Source of all values: a machine-learned model estimating the named method's output, not calculations or measurements. Some random noise has been added.

The value we adopt for the ML-estimated HSE06 defect-pair binding energy (all species neutral, positive for attraction) of Sn occupying one Si site in the first coordination shell of the Fe interstitial in SiGe, ordered as zinc blende (the real alloy is random) is about 0.0 eV.
When interstitial B attached to a single N4V defect in Si is treated with ML-estimated HSE06, the incremental binding energy (separate cluster and interstitial minus the combined complex, all neutral) is 3.31 eV.
As for an extra Pt atom between lattice sites bound to the dopant-decorated vacancy As2V in Si, the neutral-interstitial binding energy with ML-estimated HSE06 comes out at 3.8 eV.
Entry for a vacancy whose nearest neighbours include three Al in Ge (Fd-3m) with Ru at an interstitial site attached (remark: all defects neutral): ML-estimated HSE06 interstitial-to-cluster binding energy = 2.90 eV.
